Rough figures, taken from calculations and perturbed at random

diamond cubic elemental silicon (space group Fd-3m, No. 227), Au-B pair (AuSi–BSi) by approximate HSE (remark: at or just beyond a band edge in HSE06) → (2+/1+) defect level above the top of the valence band 0 eV
baddeleyite-type hafnium(IV) oxide, C-Mg pair (CO–MgHf) by approximate HSE → (1+/0) defect level above the top of the valence band 3.6 eV
α-aluminum(III) oxide (space group R-3c, No. 167), C-Ga pair (CO–GaAl) by approximate HSE (remark: C_O–Ga_Al(+4) may not be converged) → (4+/3+) defect level above the top of the valence band 0.93 eV
cubic yttrium sesquioxide (space group Ia-3, No. 206), F-Hf pair (FO–HfY) by approximate HSE → (1−/2−) defect level above the top of the valence band 6.05 eV
wurtzite gallium mononitride (space group P6_3mc, No. 186), Be-vacancy pair (BeGa–VGa) by approximate HSE (remark: Be_Ga–v_Ga(+1) can rearrange into a lower defect; the host may rearrange around Be_Ga–v_Ga(+1); Be_Ga–v_Ga(0) can rearrange into a lower defect; Be_Ga–v_Ga can rearrange into a lower defect) → (1+/0) defect level above the top of the valence band 0.62 eV
monoclinic zirconium(IV) oxide (space group P2_1/c, No. 14), C-Cl pair (CO–ClO) by approximate HSE (remark: the host may rearrange around C_O–Cl_O(+7); C_O–Cl_O(+7) may not be converged; a level of C_O–Cl_O may be missing) → (7+/4+) defect level above the top of the valence band 2.27 eV
hexagonal lanthanum sesquioxide, F-Zr pair (FO–ZrLa) by approximate HSE → (0/1−) defect level above the top of the valence band 5.11 eV
monoclinic ordered Hf0.5Zr0.5O2 (space group Pc, No. 7), C-Si pair (CO–SiHf), alloy with ordered site occupancy by approximate HSE (remark: the host may rearrange around C_O–Si_Hf(+6); C_O–Si_Hf(+6) may not be converged) → (6+/4+) defect level above the top of the valence band 2.13 eV
wurtzite AlN (space group P63mc), S on N's site next to Sc on Al's site by approximate HSE → (1+/0) defect level above the top of the valence band 5.19 eV
β-gallium sesquioxide, Be-Li pair (BeGa–LiGa) by approximate HSE → (1−/2−) defect level above the top of the valence band 2.25 eV
α-quartz silicon(IV) oxide, C-F pair (CSi–FO) by approximate HSE → (0/1−) defect level above the top of the valence band 6.18 eV
4H-carborundum, As-vacancy pair (AsSi–VSi) by approximate HSE (remark: As_Si–v_Si(+1) can rearrange into a lower defect; As_Si–v_Si(0) can rearrange into a lower defect; As_Si–v_Si can rearrange into a lower defect) → (1+/0) defect level above the top of the valence band 0.79 eV